# Surrogate-model predictions for known or invented materials (not first-principles results)

- PtTi15O32 (Fmmm), S on O's site: an ML model of the study of a defect (r²SCAN, against HSE06's band edges) (remark: further charges may be stable) defect formation energy for a midgap Fermi level, minimized over the allowed atomic chemical potentials 3.36 eV
- RbPbAsO4 (P21/m), interstitial H: an ML model of the study of a defect (r²SCAN, against HSE06's band edges) (remark: further charges may be stable) defect formation energy for a midgap Fermi level, minimized over the allowed atomic chemical potentials 0.65 eV
- Ca2 Mg1 O3 (P3̄m1), Li incorporated on the Ca sublattice (LiCa), in the growth limit that most favours this defect: ML-r²SCAN with HSE06 band edges (remark: further charges may be stable) formation energy with the Fermi level at midgap -0.62 eV
- Ag2 Mg1 Si1 Te4 (I4̄2m), P incorporated on the Si sublattice (PSi): an ML model of the study of a defect (r²SCAN+rVV10, against HSE06's band edges) (remark: further charges may be stable) defect formation energy for a midgap Fermi level, minimized over the allowed atomic chemical potentials 1.57 eV
- Ag1 Be2 In1 S4 (I4̄2m), N incorporated on the S sublattice (NS), in the growth limit that most favours this defect: ML-r²SCAN+rVV10 with HSE06 band edges (remark: further charges may be stable) formation energy with the Fermi level at midgap 2.37 eV
- Al1 Mg1 Se2 (Pna2₁), vacancy on the Al sublattice (VAl), in the growth limit that most favours this defect: ML-r²SCAN with HSE06 band edges (remark: further charges may be stable) formation energy with the Fermi level at midgap 1.09 eV
- ordered Ga₀.₈₇₅In₀.₁₂₅As (F4̄3m), Si incorporated on the Ga sublattice (SiGa), in the growth limit that most favours this defect: ML-r²SCAN with HSE06 band edges (remark: further charges may be stable) formation energy with the Fermi level at midgap 0.18 eV
- MgB2C2 (Cmce), Si on C's site, in the growth that favours it most: ML-r²SCAN with HSE06 band edges (remark: further charges may be stable) formation energy with the Fermi level at midgap 3.40 eV